These calculated values have been blurred a little, so none is exact.

This section concerns Pd diffusing interstitially in MgO (magnesium oxide) (charge state 0), whose energy barrier for three-dimensional migration in approximate r2SCAN is about 0.83 eV.
Within the approximate HSE06 approximation, the migration energy barrier along the [0 0 1] direction for Al diffusing interstitially in β-Ga2O3 (#12, charge state +3) takes the value about 0.87 eV.
Going by approximate r2SCAN, the energy barrier for three-dimensional migration for vacancy-assisted diffusion of substitutional S on O sites in rutile GeO2 (#136, charge state 0) should be 3.3 eV.
Checked the approximate HSE06 migration energy barrier along the [0 1 0] direction for Fe diffusing interstitially in β-Ga2O3 (#12, charge state +2, unpaired electrons: 4) and got about 0.58 eV.
When vacancy-assisted diffusion of substitutional Mo on Ni sites in fluorite-type NiSi2 (#225) (remark: In r2SCAN the search met a form with two or more host atoms on other elements' sites, 2.7 eV under the path's top; The r2SCAN search in 96 sites also met a path whose top is at only about 2.5 eV) is treated with approximate r2SCAN, the energy barrier for three-dimensional migration is 3.49 eV.
Evaluating the migration energy barrier along the [1 0 1] direction for Mn diffusing interstitially in monoclinic ZrO2 (#14, charge state +2, unpaired electrons: 3) (remark: If the spin changes on the way, to 5 unpaired electrons, the barrier in r2SCAN could be as low as 2.84 eV; If the spin changes on the way, to 5 unpaired electrons, the barrier in HSE06 could be as low as 2.46 eV) with approximate HSE06 gives 3.4 eV.
Modelling vacancy-assisted diffusion of substitutional F on O sites in rutile GeO2 (#136, charge state +3) (remark: The guest and the vacancy have formal charges of one sign, so they may repel, and be kept together only by the definition) with approximate HSE06, one finds that the migration energy barrier along the [0 0 1] direction is 2.39 eV.
If approximate r2SCAN is used for As diffusing interstitially in bixbyite Sc2O3 (#206, charge state +5) (remark: r2SCAN's barrier changed by -0.57 eV from the smaller supercell to the larger, so it may not be converged in the cell's size), the resulting energy barrier for three-dimensional migration is 1.8 eV.
The approximate r2SCAN energy barrier for three-dimensional migration for Sn diffusing interstitially in bixbyite In2O3 (#206, charge state +4) (remark: In r2SCAN a form with the displaced host atom further from the guest, or the host further rearranged, lies up to 0.9 eV below the lowest compact form; The r2SCAN search in 320 sites also met a path whose top is at only about 1.4 eV; The lowest form's or the saddle's largest moves, in the smaller cell and then in HSE06, add up to over 0.8 Å, so HSE06's value is less sure) is about 2.06 eV.
We report the approximate HSE06 migration energy barrier along the [0 0 1] direction for Ru diffusing interstitially in zircon-type HfSiO4 (#141, charge state +2) (remark: At the highest saddle the closed shell isn't the lowest electronic state; If the spin changes on the way, to 2 unpaired electrons, the barrier in r2SCAN could be as low as 1.84 eV; If the spin changes on the way, to 2 unpaired electrons, the barrier in HSE06 could be as low as 1.96 eV) as 2.3 eV.
When Ni diffusing interstitially in bulk 2H-WSe2 (#194, charge state 0) is treated with approximate HSE06, the barrier to migration along the (0 0 1) plane is 1.02 eV.
The table lists the approximate HSE06 migration energy barrier along the [0 0 1] direction for Ni migration by the interstitial mechanism in GeO2 (P3121, α-quartz, charge +1, unpaired electrons: 1) as 0.34 eV.
